Output of a DFT surrogate for materials that may not exist.

We ran ML-HSE06 on non-crystalline lanthanum silicon yttrium oxide (Si/(La+Si+Y) = 0.39, Y/(La+Si+Y) = 0.09) (remark: a learned potential made the glass) and found that its estimated bandgap with tail states is 5.6 eV.
We ran an ML model of the study of a defect (r2SCAN+rVV10, against HSE06's band edges) on interstitial H in Bi2GeS4 (R-3m) (remark: further charges may be stable) and found that its defect formation enthalpy at mid-gap E_F under the growth conditions most favourable to the defect is 0.7 eV.